{"formula": "Ta3Sn on ZnO(0001)", "xc": "ML-r2SCAN meta-GGA", "interface energy [J m-2]": -1.9}
{"formula": "PtCoO2/AlGaN2(000-1) Schottky contact", "xc": "ML-r2SCAN meta-GGA", "interface energy [J m-2]": -2.3}